{"formula": "Ta(110) deposited on SrMoO4(001)", "xc": "ML-r2SCAN+rVV10 with HSE06 band edges", "electron injection barrier [eV]": 0.71}
{"formula": "AgZn2InS4", "sg": "I-42m", "case": "Sr on Ag's site", "xc": "ML-HSE06 hybrid DFT", "remark": "further charges may be stable", "(+/0) thermodynamic transition level above the valence band edge [eV]": 2.18}
{"formula": "Tm2Mg3Ga3Sb3Te7", "sg": "C2/c", "xc": "ML-HSE06 hybrid DFT", "remark": "4f levels left out", "estimated bandgap [eV]": 1.05}
{"formula": "In0.5Al0.5As0.5P0.5/Al0.8125Ga0.1875As0.6875Sb0.3125 interface, (001) orientation, at the in-plane lattice constant of GaSb", "xc": "ML-HSE06 + SOC", "remark": "this method failed a lab check", "electron barrier from In0.5Al0.5As0.5P0.5 into Al0.8125Ga0.1875As0.6875Sb0.3125 [eV]": 0.17}